Rough figures, taken from calculations and perturbed at random

crystal	symmetry	case	functional	remark	pair binding energy at total charge 0 [eV]
monoclinic HfO2	P21/c	Ca on Hf's site next to Ca on Hf's site	approximate HSE06	the host may rearrange around Ca_Hf–Ca_Hf(0); the host may rearrange around Ca_Hf(0)	0.83